ML-hybrid DFT (HSE06) predicts that Li3Be3As2PO12 (Pna21) has an electronic permittivity of 2.64.
ML-r2SCAN with HSE06 band edges gives Al_Sn in SnHf3O8 (P2, No. 3) (in the growth that favours it most) (remark: further charges may be stable) a formation energy with Fermi level in mid gap of 0.69 eV.
ML-DFT (r2SCAN) predicts that neutral V_Te in SnInTe (R-3m, No. 166) (Te-rich) has a formation energy of 2.30 eV.
ML-DFT (r2SCAN) predicts that Au6TaSc (P4/mmm, No. 123) has a shear modulus of 36.8 GPa.
ML-DFT (r2SCAN) predicts that a (001) slab of Au2Mg8Ge (Immm, No. 71) has a surface energy of 0.81 J/m2.
ML-hybrid DFT (HSE06) gives Mg_Lu in Lu2Si2O7 (C2/m, No. 12) (remark: further charges may be stable) a transition level above valence band (+1/0) of 0.01 eV.
ML-DFT (r2SCAN) predicts that Zr6O5 (Cmmm, No. 65) has a resistivity at 300 K of 66 μΩ cm.
ML-r2SCAN with HSE06 band edges predicts that ScB2 deposited on GaN(000-1) (remark: this method failed a lab check) has an electron barrier of -0.38 eV.
ML-r2SCAN+rVV10 with HSE06 band edges predicts that interstitial Br in Cs2KFe3Br12 (Pnma) (remark: further charges may be stable) has a transition level above valence band (+1/0) of 1.21 eV.
ML-DFT (r2SCAN) gives a-ZrO2 with a Tc3Rh metal gate, interfacial oxygen 7 nm⁻² (remark: a learned potential made the glass; this method failed a lab check) an effective work function of 5.10 eV.
ML-DFT (r2SCAN) predicts that a-K39Nb11W9B41 (at.%) (remark: a learned potential made the glass) has a density of 3.70 g/cm³.
ML-RPBE predicts that the (111) surface of SrNi4Ge2Sb3Ru4 (F-43m) has an adsorption energy of H by RPBE of -0.58 eV.
ML-DFT (r2SCAN) predicts that Al4CuRh2O10 (P21/c, No. 14) has a hole mass of 7.4 m_e.
ML-r2SCAN+rVV10 with HSE06 band edges predicts that C2/m CuNbO3(110) on P42/mnm SnO2(101) has a valence offset (film less substrate) of 1.99 eV.
ML-r2SCAN+rVV10 predicts that a (100) slab of In6Sn3P2Ru3O23 (P1, No. 1) has an ionization potential of 5.29 eV.
ML-PBEsol+U gives GeTcO4 (P21/c, No. 14) (remark: without LO-TO splitting) a highest zone-center phonon of 804 cm-1.